Machine-learning estimates for real and hypothetical materials (not first-principles results):

Within ML-r²SCAN, Sr<sub>2</sub>OPo (Pmmn, #59) is found to have a mean lattice thermal conductivity with one isotope of each element at 300 K by the Boltzmann equation in r2SCAN of 2.69 W/(m K).
Ca<sub>13</sub>Zn<sub>2</sub>GeO<sub>13</sub> (P-1, #2) (at T = 300 K) was studied in ML-r²SCAN, where its isotopically pure lattice thermal conductivity equals 3.9 W/(m K).
Within ML-r²SCAN, sodium aluminate (P6<sub>3</sub>/mmc, #194) (at T = 300 K) is found to have an isotopically pure lattice thermal conductivity of 23.9 W/(m K).
Cu<sub>2</sub>MgGeTeSe<sub>3</sub> (Cm, #8) (at T = 300 K) was studied in ML-r²SCAN, where its isotopically pure lattice thermal conductivity equals 4.7 W/(m K).
SrLa<sub>3</sub>Ga<sub>3</sub>P<sub>4</sub>Ru<sub>2</sub>O<sub>20</sub> (P-1, #2) (at T = 300 K) was studied in ML-r²SCAN, where its isotopically pure lattice thermal conductivity equals 2.56 W/(m K).
lithium iron arsenide (P4/nmm, #129) (at T = 300 K) was studied in ML-r²SCAN, where its isotopically pure lattice thermal conductivity equals 7.4 W/(m K).
Zn5Te4S (R3m) was studied in ML-r²SCAN, where its mean lattice thermal conductivity with one isotope of each element at 300 K by the Boltzmann equation in r2SCAN equals 8.7 W/(m K).
HfSeO<sub>3</sub> (P2<sub>1</sub>/m, #11) (at T = 300 K) was studied in ML-r2SCAN+rVV10, where its isotopically pure lattice thermal conductivity equals 6.0 W/(m K).
aluminum monotelluride (P6<sub>3</sub>/mmc, #194) (temperature: 300) was studied in ML-r2SCAN+rVV10, where its mean lattice thermal conductivity with one isotope of each element at 300 K by the Boltzmann equation in r2SCAN equals 19.2 W/(m K).
Within ML-r2SCAN+rVV10, BeGa<sub>4</sub>Sb<sub>4</sub>S (R3m, #160) (at T = 300 K) is found to have an isotopically pure lattice thermal conductivity of 16.0 W/(m K).
Within ML-r2SCAN+U, KVSi<sub>6</sub>P<sub>2</sub>O<sub>17</sub> (Pn-3m, #224) (at T = 300 K) is found to have an isotopically pure lattice thermal conductivity of 2.12 W/(m K).
Within ML-r2SCAN+U, Ti<sub>2</sub>CrO<sub>4</sub> (Fdd2, #43) (at T = 300 K) is found to have an isotopically pure lattice thermal conductivity of 9.4 W/(m K).
AgAlS2 (P-3) was studied in ML-r²SCAN, where its mean lattice thermal conductivity with one isotope of each element at 300 K by the Boltzmann equation in r2SCAN equals 0.94 W/(m K).
Within ML-r2SCAN+rVV10, MgBeSe2 (I-42d) (at 300 K) is found to have an isotopically pure lattice thermal conductivity of 21.7 W/(m K).
ordered Hg<sub>0.25</sub>Cd<sub>0.75</sub>S (P-43m, #215) (temperature: 300) was studied in ML-r2SCAN+rVV10, where its mean lattice thermal conductivity with one isotope of each element at 300 K by the Boltzmann equation in r2SCAN equals 1.94 W/(m K).
Ba<sub>8</sub>AsP<sub>3</sub>Br<sub>4</sub> (R-3m, #166) was studied in ML-r2SCAN+rVV10, where its mean lattice thermal conductivity with one isotope of each element at 300 K by the Boltzmann equation in r2SCAN equals 1.51 W/(m K).